Pt3Sn(111) on Bi2O3(010) (bismite structure) | ML-r²SCAN+rVV10 with HSE06 band edges | electron barrier 1.60 eV